Estimated by a model fitted to DFT

| Formula | Symmetry | System | Method | Result |
|---|---|---|---|---|
| monoclinic indium gallium zinc oxide (InGaZnO<sub>4</sub>) | P2/m | F<sub>i</sub>-Mg<sub>In</sub>, modeled as an ordered alloy | ML-estimated HSE | binding energy E<sub>b</sub> for (Mg<sub>In</sub>-F<sub>i</sub>)′′ formed from Mg<sub>In</sub>′ + F<sub>i</sub>′ (isolated defects minus complex) -0.19 eV |
| hexagonal GaN | - | Te<sub>N</sub>-Ge<sub>Ga</sub> | ML-predicted HSE | binding energy E<sub>b</sub> for neutral pair from neutral constituents (isolated defects minus complex) -0.57 eV |